Estimates for ideal, clean interfaces

{"compound": "MgWO4(010) on a SrTe(100) substrate", "method": "surrogate r²SCAN+rVV10", "work of separation W_sep [J/m2]": 0.77}